Properties predicted by machine learning (not first-principles results)

We ran ML-r2SCAN+rVV10 with HSE06 band edges on Zr-site Co in zirconium molybdate (C2/m) (remark: further charges may be stable) and found that its charge-state transition level (0/-) referenced to the VBM is 1.60 eV.

When Mg-site Pd in In2MgSiSe2S2 (Fmm2) is calculated with ML-HSE06 hybrid DFT (remark: further charges may be stable), the charge-state transition level (0/-) referenced to the VBM is 0.33 eV.

We ran ML-DD-RSH-CAM on Mn on Zn's site in ZnMnSe2 (P3m1) (remark: further charges may be stable) and found that its charge-state transition level (0/-) referenced to the VBM is 2.96 eV.

When Li on Ca's site in Ca2CuZn2P3 (P63/mmc) is calculated with ML-r2SCAN with HSE06 band edges (remark: further charges may be stable), the charge-state transition level (0/-) referenced to the VBM is 0.03 eV.

We ran ML-r2SCAN with HSE06 band edges on O-site N in silver orthoborate (R-3c) (remark: further charges may be stable) and found that its charge-state transition level (0/-) referenced to the VBM is 1.60 eV.

We ran ML-r2SCAN with HSE06 band edges on Nb-site Fe in Sr4Nb2O9 (P6_3/m) (remark: further charges may be stable) and found that its charge-state transition level (0/-) referenced to the VBM is 2.24 eV.

We ran ML-r2SCAN with HSE06 band edges on N-site S in ordered Sc0.25Ga0.75N (Cm) (remark: further charges may be stable) and found that its charge-state transition level (0/-) referenced to the VBM is 3.51 eV.

When O-site N in Sr2InTaO6 (Fm-3m) is calculated with ML-DD-RSH-CAM (remark: further charges may be stable), the charge-state transition level (0/-) referenced to the VBM is 2.82 eV.

We ran ML-HSE06 hybrid DFT on Hg-site Li in Hg2Sr3SeS4 (I-4m2) (remark: further charges may be stable) and found that its charge-state transition level (0/-) referenced to the VBM is 0.20 eV.

We ran ML-r2SCAN with HSE06 band edges on Y-site Mg in Cs3Y(PO4)2 (P2_1) (remark: further charges may be stable) and found that its charge-state transition level (0/-) referenced to the VBM is 1.90 eV.

When S on the Cr site in Cr4SiS8 (F-43m) is calculated with ML-DD-RSH-CAM (remark: further charges may be stable), the charge-state transition level (0/-) referenced to the VBM is 1.34 eV.

We ran ML-HSE06 hybrid DFT on a H interstitial in YWN3 (C2/c) (remark: further charges may be stable) and found that its charge-state transition level (0/-) referenced to the VBM is 3.01 eV.

We ran ML-HSE06 hybrid DFT on Se on the Al site in lithium aluminum selenide (Pna2_1) (remark: further charges may be stable) and found that its charge-state transition level (0/-) referenced to the VBM is 1.79 eV.

When Ca-site Mg in Ca2PaP3 (C2/m) is calculated with ML-HSE06 hybrid DFT (remark: further charges may be stable), the charge-state transition level (0/-) referenced to the VBM is 1.65 eV.

When interstitial N in LiMgN (P21/c) is calculated with ML-r2SCAN with HSE06 band edges (remark: further charges may be stable), the charge-state transition level (0/-) referenced to the VBM is 2.13 eV.

When P on O's site in BaZnO2 (P3121) is calculated with ML-HSE06 hybrid DFT (remark: further charges may be stable), the charge-state transition level (0/-) referenced to the VBM is 2.29 eV.

When Zn-site In in ordered Mg0.8Zn0.2O (C2/m) is calculated with ML-r2SCAN with HSE06 band edges (remark: further charges may be stable), the charge-state transition level (0/-) referenced to the VBM is 5.02 eV.

When Mo-site Nb in magnesium molybdate (C2/m) is calculated with ML-HSE06 hybrid DFT (remark: further charges may be stable), the charge-state transition level (0/-) referenced to the VBM is 1.58 eV.

When O-site I in nickel dioxide (P-3m1) is calculated with ML-HSE06 hybrid DFT (remark: further charges may be stable), the charge-state transition level (0/-) referenced to the VBM is 2.07 eV.

When As-site Ni in Tl3Ge2As6P2 (Pc) is calculated with ML-HSE06 hybrid DFT (remark: further charges may be stable), the charge-state transition level (0/-) referenced to the VBM is 0.22 eV.

When Cs-site Ba in cesium auride (Pm-3m) is calculated with ML-r2SCAN with HSE06 band edges (remark: further charges may be stable), the charge-state transition level (0/-) referenced to the VBM is 1.49 eV.

We ran ML-HSE06 hybrid DFT on Zn-site Li in Zn2SnSiP4 (I-4) (remark: further charges may be stable) and found that its charge-state transition level (0/-) referenced to the VBM is 0.03 eV.

We ran ML-r2SCAN+rVV10 with HSE06 band edges on Se-site F in germanium diselenide (I-42d) (remark: further charges may be stable) and found that its charge-state transition level (0/-) referenced to the VBM is 1.17 eV.

We ran ML-DD-RSH-CAM on Si on the N site in magnesium silicon nitride (I-42d) (remark: further charges may be stable) and found that its charge-state transition level (0/-) referenced to the VBM is 3.74 eV.

We ran ML-HSE06 hybrid DFT on a S vacancy in aluminum thiophosphate (I-4) (remark: further charges may be stable) and found that its charge-state transition level (0/-) referenced to the VBM is 2.87 eV.

When In on P's site in Ca2AlGeP (P21/m) is calculated with ML-r2SCAN with HSE06 band edges (remark: further charges may be stable), the charge-state transition level (0/-) referenced to the VBM is 0.40 eV.

When Te-site Sb in Ca2SnTe3 (Immm) is calculated with ML-r2SCAN+rVV10 with HSE06 band edges (remark: further charges may be stable), the charge-state transition level (0/-) referenced to the VBM is 0.03 eV.

We ran ML-r2SCAN+rVV10 with HSE06 band edges on S-site Al in Ga2TeS2 (Cc) (remark: further charges may be stable) and found that its charge-state transition level (0/-) referenced to the VBM is 1.38 eV.

We ran ML-HSE06 hybrid DFT on O-site Cl in Mg3Al14O24 (Cm) (remark: further charges may be stable) and found that its charge-state transition level (0/-) referenced to the VBM is 6.26 eV.

We ran ML-r2SCAN+rVV10 with HSE06 band edges on S-site As in hafnium disulphide (P-3m1) (remark: further charges may be stable) and found that its charge-state transition level (0/-) referenced to the VBM is 0.67 eV.

We ran ML-r2SCAN+rVV10 with HSE06 band edges on Cu vacancy in KCuCdGeSe4 (I-4) (remark: further charges may be stable) and found that its charge-state transition level (0/-) referenced to the VBM is 0.09 eV.

We ran ML-HSE06 hybrid DFT on S on the Cu site in copper gallium disulfide (I4/mcm) (remark: further charges may be stable) and found that its charge-state transition level (0/-) referenced to the VBM is 0.64 eV.